# Values estimated by a neural network for materials that may not exist (not calculations)

ML-r2SCAN meta-GGA gives Na2Sr6Cr2Pb2O17 (P63/mmc) a shear modulus of 32.9 GPa. ML-r2SCAN meta-GGA gives SrCaZn2O4 (P-6m2) a direction-averaged phonon thermal conductivity of the isotopically pure crystal at 300 K from the Boltzmann transport equation with r2SCAN of 8.8 W m⁻¹ K⁻¹. ML-r2SCAN+rVV10 gives P4/mmm MnAl(001) on Fm-3m MgO(100) (remark: this method failed a lab check) an interface separation energy of 0.84 J/m2. ML-r2SCAN meta-GGA gives La7InGeN4 (P-31m) an electrical resistivity at 300 K of 127 μΩ·cm. ML-HSE06 hybrid DFT gives Cs$_{23}$Rh$_9$O$_{24}$ (Cm) a predicted electronic band gap of 1.57 eV. ML-r2SCAN meta-GGA gives Ca$_2$ZnO$_3$ (P$\bar{3}$m1) (temperature: 300) a direction-averaged phonon thermal conductivity of the isotopically pure crystal at 300 K from the Boltzmann transport equation with r2SCAN of 3.05 W m⁻¹ K⁻¹. ML-r2SCAN+rVV10 gives the (10$\bar{1}$4) surface of LaGaPo$_2$ (R$\bar{3}$m) a surface energy σ of 0.38 J/m2. ML-HSE06 hybrid DFT predicts that a-GeAsTeSe (atomic ratio Ge:As:Te:Se = 13:4:18:65) (remark: a learned potential made the glass) has a predicted E$_{gap}$ (excl. tail states) of 1.99 eV.